Estimates for ideal, clean interfaces

Compound & Theory & Remark & Result \\
\hline
NiSb$_{2}$ (010) (Pnnm)/Cu$_{2}$SiS$_{3}$ (010) (Cc) junction & ML-r2SCAN+rVV10 & this method failed a lab check: work of separation & separation work 0.98 J m-2 \\
LaRh (001) (Cmcm)/FeP$_{2}$ (101) (Pnnm) junction & ML-r2SCAN+rVV10 & this method failed a lab check: work of separation & separation work 2.77 J m-2 \\
NiAl (110)/Y$_{2}$Si$_{2}$O$_{7}$ (111) interface & ML-r2SCAN+rVV10 & this method failed a lab check: a work of adhesion's change between two substrates & ideal work of separation (W$_{sep}$) 0.93 J m-2 \\
NiAl (110) (Pm$\bar{3}$m)/LiPd (0001) (P$\bar{6}$m2) junction & ML-r2SCAN+rVV10 & - & separation work 3.01 J m-2 \\
WSi$_{2}$ (001) (I4/mmm)/TaNi$_{2}$ (112) (I4/mmm) junction & ML-r2SCAN+rVV10 & - & separation work 5.21 J m-2 \\
ThS$_{2}$ (001) (Pnma)/Bi$_{2}$Te$_{3}$ (0001) (R$\bar{3}$m) junction & ML-r2SCAN+rVV10 & - & separation work 0.48 J m-2 \\
SrNbO$_{3}$ (010) (Pnma)/Ca$_{3}$WO$_{6}$ (001) (P2$_{1}$/c) junction & ML-r2SCAN+rVV10 & this method failed a lab check: work of separation & separation work 2.92 J m-2 \\
P42/mnm RuO2(110) on Pm-3m RuAl(110) & ML-r2SCAN+rVV10 & - & separation work 3.07 J m-2 \\
Nb (110) (Im$\bar{3}$m)/LiI (111) (Fm$\bar{3}$m) junction & ML-r2SCAN+rVV10 & this method failed a lab check: work of separation & separation work 0.59 J m-2 \\
Mg (0001)/RuSi (110) interface & ML-r2SCAN+rVV10 & this method has passed no lab check, and failed one on pairs that react & ideal work of separation (W$_{sep}$) 2.26 J m-2 \\
P63/mmc RhTe(10-10) on P6/mmm SrPd5(10-10) & ML-r2SCAN+rVV10 & - & separation work 2.12 J m-2 \\
RuAl (100) (Pm$\bar{3}$m)/NbGe$_{2}$ (0001) (P6$_{2}$22) junction & ML-r2SCAN+rVV10 & - & separation work 5.2 J m-2 \\
ScF$_{3}$ (100) (Pm$\bar{3}$m)/BaZrN$_{2}$ (001) (P4/nmm) junction & ML-r2SCAN+rVV10 & - & separation work 0.43 J m-2 \\
MoSi$_{2}$ (110) (I4/mmm)/MnPt (110) (P4/mmm) junction & ML-r2SCAN+rVV10 & - & separation work 3.68 J m-2 \\
LaZn$_{5}$ (0001) (P6/mmm)/VH$_{2}$ (111) (Fm$\bar{3}$m) junction & ML-r2SCAN+rVV10 & - & separation work 1.99 J m-2 \\
I4/mmm ZrAl3(001) on P21/c MoO2(010) & ML-r2SCAN+rVV10 & - & separation work 2.54 J m-2 \\
YMg (100) (Pm$\bar{3}$m)/Hf$_{2}$Si (211) (I4/mcm) junction & ML-r2SCAN+rVV10 & - & separation work 2.48 J m-2 \\
SrZrN$_{2}$ (10$\bar{1}$4) (R$\bar{3}$m)/RuSi (110) (P2$_{1}$3) junction & ML-r2SCAN+rVV10 & - & separation work 1.86 J m-2 \\
SrPd$_{2}$ (110) (Fd$\bar{3}$m)/HoTl (110) (Pm$\bar{3}$m) junction & ML-r2SCAN+rVV10 & - & separation work 2.65 J m-2 \\
NiAl (110)/BiOCl (001) interface & ML-r2SCAN+rVV10 & this method failed a lab check: a work of adhesion's change between two substrates & ideal work of separation (W$_{sep}$) 0.28 J m-2 \\
I4/mcm CoSn2(100) on Fm-3m Na2O(110) & ML-r2SCAN+rVV10 & this method failed a lab check: work of separation & separation work 1 J m-2 \\
Ho (10$\bar{1}$1) (P6$_{3}$/mmc)/CsAu (110) (Pm$\bar{3}$m) junction & ML-r2SCAN+rVV10 & this method failed a lab check: work of separation & separation work 1.19 J m-2 \\
Cmc21 BaMgF4(010) on R-3c AlF3(10-14) & ML-r2SCAN+rVV10 & - & separation work 0.88 J m-2 \\
K$_{3}$As (0001) (P6$_{3}$/mmc)/MgO (100) (Fm$\bar{3}$m) junction & ML-r2SCAN+rVV10 & - & separation work 0.26 J m-2 \\